Estimates, from a fitted model

For each compound: ML-estimated bandgap [eV]; ML-estimated highest phonon frequency [cm-1]; ML-estimated atomic volume [Å³]; ML-estimated volume modulus [GPa]
Zn0.3Ga0.7P0.4S0.6 = 2.26 410 20 64
CoOSeSr = 1.49 560 19.5 60
Al0.24Ga0.76P = 2.34 430 20 87
Cs1.9K0.1ZnSn3Se8 = 2.07 270 33 18.2
Cd0.99Ni0.01S = 2.47 290 25 61
Cs2Cd2.7Zn0.3Te4 = 2.34 180 37 19.1
CuGa3Na2Te6 = 1.11 230 29 27.3
FeGe4P4 = 0.94 400 17.5 92
Li2P2Zr = 0.81 420 16.8 65
C2/m ErBr2.85Cl0.15 = 5.00 230 34 18.4
O3PbTl4 (#130) = 1.39 400 22 23.9
AgRbSe4Tb2 = 1.75 190 27 46.8
Ba2Cu2Zr0.8In0.2Se5 = 1.22 240 25 46.8
B0.96Ge0.04 = 1.83 1100 7.8 187
F-43m InP0.97Sb0.03 = 1.28 320 26 68
CaAl2S0.32Se3.68 (#70) = 3.76 440 25 40.3
BaF9Mn = 2.67 760 14.0 26.4
Br3KO13P2 = 4.68 1100 15.2 22.6
As0.6Ge0.4S = 2.24 400 25 14.2
Mn2Na2S3 = 2.39 320 21 40.9
Li2HfF5.9H0.1 = 9.86 660 11.0 57
Ga2GeNa2Se6 = 2.57 320 26 23.6
In1.11Eu0.001N0.889 = 0.71 580 15.5 122
N6SeSr4TiZr2 = 1.61 770 16.8 99
CrNO4 = 2.98 1500 11.9 39.3
Ce0.96Nd0.04O2 = 3.21 490 13.3 205
Zn0.05Hg0.95S = 1.33 330 24 46.3
BeSb2 = 0.66 450 25 57
Sr17Dy16Zn8Pt4O57 = 3.09 690 13.7 140
ClCuHgTe = 1.86 250 26 34.6
Li0.96Sn0.82In1.18O4 = 3.74 690 11.7 127
Cl2ErO3RbZn2 = 5.30 730 21 35.8